Calculated results with some random noise added

Compound & Symmetry & Case & Method & Remark & Result \\
\hline
wurtzite GaN & P63mc & complex of the Sn-on-Ga substitution and a vacant N site at nearest-neighbour separation & approximate HSE06 & - & energy gain upon Sn_Ga(+1) + v_N(0) → Sn_Ga–v_N(+1) 0.81 eV \\
bulk 2H-WSe2 & - & Nb on the W site beside N at a Se site & approximate HSE06 & - & binding energy of the pair in charge state -2 -0.6 eV \\
diamond & - & Be_C substitution beside substitutional boron on the carbon sublattice & approximate HSE06 & - & neutral binding energy 2.36 eV \\
zinc-blende InP & - & nearest-neighbour pair of Si at a site normally held by In and Be on the In sublattice & approximate HSE06 & - & neutral complex dissociation energy 1.2 eV \\
β-Si3N4 & - & complex of Ti substituting for Si and a missing Si atom & approximate HSE06 & Ti_Si–v_Si(0) can rearrange into a lower defect; the host may rearrange around Ti_Si–v_Si(0); Ti_Si–v_Si can rearrange into a lower defect; v_Si can rearrange into a lower defect & neutral binding energy 1.02 eV \\
zinc-blende GaAs & F-43m & single As atom replacing Ga immediately neighbouring a single As atom replacing Ga & approximate HSE06 & - & binding energy with the Fermi level at the valence band's top -1.25 eV \\
4H-SiC & - & substitutional Be on the Si site directly beside Sc at a site normally held by Si & approximate HSE06 & Be_Si–Sc_Si can rearrange into a lower defect & binding energy associated with Be_Si(-2) + Sc_Si(-1) → Be_Si–Sc_Si(-3) -0.87 eV \\
α-quartz SiO2 & - & Mg_Si substitutional defect next to Mg substituting for Si & approximate HSE06 & Mg_Si–Mg_Si can rearrange into a lower defect & energy lowering upon pairing, Mg_Si(-1) + Mg_Si(-1) → Mg_Si–Mg_Si(-2) 1.71 eV \\
rutile TiO2 & P42/mnm & 1NN complex of Ga at a site normally held by Ti with Al at a site normally held by Ti & approximate HSE06 & sensitive to the host's soft mode & binding energy (Fermi level at the host's own trapped electron's level) 0.14 eV \\
cuprite Cu2O & - & Zn on Cu's site next to interstitial H & approximate HSE06 & - & binding energy (positive if they attract) (Fermi level at mid-gap) 0.98 eV \\
HfO2 & Pca21 & N on O's site next to a vacancy of O & approximate HSE06 & a level of N_O–v_O may be missing & energy released by the reaction N_O(-1) + v_O(0) → N_O–v_O(-1) 0.26 eV \\
hexagonal La2O3 & - & nearest-neighbour pair of the H_i defect and a single Si atom replacing La & approximate HSE06 & - & reaction energy gain for Si_La(-1) + H_i(-1) → Si_La–H_i(-2) 0.06 eV \\